Machine-learning estimates, not calculations

ML-predicted HSE06 run on monoclinic HfO2, complex of an interstitial F atom and Mn occupying one Hf site at nearest-neighbour separation finished: binding energy (Fermi level at mid-gap) = 0.21 eV